Neither calculated nor measured, every value below is a machine-learned model's estimate of what the named method would find. Some random noise has been added.

The segregation energy (dopant energy at the best interface site minus that inside the semiconductor) obtained with ML-predicted r2SCAN for the C_Si substitutional defect at the interface that Si(001) forms with Nb (remark: an idealized interface) is -0.7 eV.
For an extra Ni atom between lattice sites at the buried interface of W5Si3-covered Si(111) (remark: an idealized interface), the segregation energy (final minus initial energy as the dopant leaves the semiconductor interior for the best interface site) expected from ML-predicted r2SCAN is about -1.7 eV.
In this work, the neutral-pair binding energy (positive when the pair is more stable than its separate neutral parts) for a complex of Cl on a host lattice site and one Cl atom in an interstitial position at nearest-neighbour separation in Si (Fd-3m) at the ML-predicted HSE06 level is 2.9 eV.
The ML-predicted r2SCAN number for the relaxed work of separation (cost per unit area of detaching the film, with the impurity on the more favourable face) of Ag(111) deposited over Zr at 3/4 monolayer coverage on B-ended aluminium diboride-type TaB2(0001) (remark: not checked against measurements) is about 2.6 J/m2.
The ML-predicted r2SCAN value of the separation energy per unit area (after relaxation, impurity kept on the side that minimizes the energy) for the Co(0001)/La2SiO5(100) (X1 oxyorthosilicate structure) interface with H at a dose of 8.6e14 cm^-2 (remark: not checked against measurements) is 0.5 J/m².
The table lists the ML-predicted r2SCAN+rVV10 film-substrate work of separation (including relaxation, with the impurity remaining on the surface where it is more stable) for Cu(001) on ZnO(10-10) (wurtzite structure) with B at 5.0 atoms per nm² where the two meet (remark: this method failed a lab check: a work of adhesion's change between two substrates) as 2.4 J/m².
